These notes report only estimates from a machine-learned model of what the named methods would give, not calculations or measurements. Some random noise has been added.

We consider the gold (111)/rhenium trioxide (110) stack with oxygen at 0.73 monolayer coverage between the layers (remark: not checked against measurements), for which the ML-predicted r2SCAN work of separation after relaxation is 0.2 J/m2.
Turning to chromium (110) on baddeleyite-structured hafnium oxide (111) with an amount of fluorine equivalent to 1/2 ML between them (remark: not checked against measurements), the ML-predicted r2SCAN separation energy per unit area (after relaxation, impurity kept on the side that minimizes the energy) amounts to 1.3 J/m2.
Within the ML-predicted r2SCAN+rVV10 approximation, the relaxed work of separation (cost per unit area of detaching the film, with the impurity on the more favourable face) for the silver (111)/Ru-terminated ruthenium monosilicide (111) interface after the addition of carbon at 13.7 atoms per nm² (remark: this method has passed no lab check, and failed one on pairs that react) takes the value 1.6 J/m2.
For reference, the ML-predicted r2SCAN+rVV10 relaxed separation work for a layer of ruthenium (0001) on a substrate of osmium dioxide (110) with 11.6 hydrogen atoms per square nanometre sandwiched between them (remark: this method has passed no lab check, and failed one on pairs that react) is 1.9 J/m2.
